Properties predicted by machine learning for possibly hypothetical materials.

hexagonal GaS(0001) on a rhombohedral Bi2Te2Se(0001) substrate, fit 2 / ML-r2SCAN+rVV10 with HSE06 band edges / conduction-band edge of the film above that of the substrate 1.39 eV
antifluorite K2S(110) on a tetragonal Ca4Sb2O(001) substrate / ML-r2SCAN+rVV10 with HSE06 band edges / conduction-band edge of the film above that of the substrate -0.12 eV
monoclinic As2Te3(100) on a ZrCuO2(10-10) (P63/mmc) substrate / ML-r2SCAN+rVV10 with HSE06 band edges / conduction-band edge of the film above that of the substrate -1.34 eV
trigonal BaMg2P2(0001) on a rhombohedral KHoS2(0001) substrate / ML-r2SCAN+rVV10 with HSE06 band edges (remark: 4f levels left out) / conduction-band edge of the film above that of the substrate -2.16 eV